Surrogate-model predictions

crystal & theory & remark & work of separation [J/m²] \\
\hline
cubic ZnS(111)A covered by tetragonal Hf$_3$Ge$_2$(110) & estimated r2SCAN+rVV10 & this method failed a lab check: work of separation & 2.12 \\
triclinic HfZrO$_4$(101) [baddeleyite (-101)] covered by hexagonal YCu$_5$(10$\bar{1}$0) & estimated r2SCAN+rVV10 & this method failed a lab check: work of separation & 2.02 \\
CuPd(110) on a BaO-terminated BaTiO$_3$(001) substrate & estimated r2SCAN+rVV10 & this method failed a lab check: a work of adhesion's change between two substrates & 0.85 \\
cubic TiRu(100) covered by cubic HfIr$_3$(100) & estimated r2SCAN+rVV10 & - & 6.26 \\